C4H5LiO2 (C2/c, monoclinic) by ML-r2SCAN+rVV10 => Poisson's ratio (μ) 0.290
Co9LuO18Ra3 (P6_3/m, hexagonal) by ML-r²SCAN => Poisson's ratio (μ) 0.309
U3Al2Ir4Pt6 (Fd-3m) by ML-r²SCAN => Poisson's ratio (μ) 0.350
C20H28CuN10O8 (P-1, triclinic) by ML-r2SCAN+rVV10 => Poisson's ratio (μ) 0.325
Sb2Se9Si4Te (Pm, monoclinic) by ML-r2SCAN+rVV10 => Poisson's ratio (μ) 0.255
LaPb4S5 (Immm) by ML-r²SCAN => Poisson's ratio (μ) 0.318
Cu4Ge3MgSr2 (P-4m2, tetragonal) by ML-r²SCAN => Poisson's ratio (μ) 0.276
CoGe2Sc5 (P-4m2, tetragonal) by ML-r²SCAN => Poisson's ratio (μ) 0.254
Au4Mn3Pt2Zn6 (Cmmm, orthorhombic) by ML-r²SCAN => Poisson's ratio (μ) 0.367
IrRh5 (P-62m, hexagonal) by ML-r²SCAN => Poisson's ratio (μ) 0.298
RbDyGeSe4 (P212121) by ML-r2SCAN+rVV10 => Poisson's ratio (μ) 0.255
BaGe4Ir4La (P4/mmm, tetragonal) by ML-r²SCAN => Poisson's ratio (μ) 0.227
S4Se2SnTa2 (Cm, monoclinic) by ML-r2SCAN+rVV10 => Poisson's ratio (μ) 0.257
Rh5AuTe (P4/mmm) by ML-r²SCAN => Poisson's ratio (μ) 0.334
Ba8GdYCu2Mo4O24 (P212121) by ML-r²SCAN => Poisson's ratio (μ) 0.292
Cu8Tl2Si (C2/m) by ML-r²SCAN => Poisson's ratio (μ) 0.372
AgMn2Pt9 (P4/mmm, tetragonal) by ML-r²SCAN => Poisson's ratio (μ) 0.339
HfN2Ti4 (Cmcm, orthorhombic) by ML-r²SCAN => Poisson's ratio (μ) 0.257
AuNiY3 (C2/m, monoclinic) by ML-r²SCAN => Poisson's ratio (μ) 0.362
La(SO4)(OH) (P21/c) by ML-r²SCAN => Poisson's ratio (μ) 0.321
BaPdRu2Sr (P4/mmm, tetragonal) by ML-r²SCAN => Poisson's ratio (μ) 0.327
Au2Hg3Sc2 (C2/m, monoclinic) by ML-r²SCAN => Poisson's ratio (μ) 0.355
C20H36ClCuN4 (I-4m2, tetragonal) by ML-r2SCAN+rVV10 => Poisson's ratio (μ) 0.333
Ba3CoIr2O9 (P-43n, cubic) by ML-r²SCAN => Poisson's ratio (μ) 0.312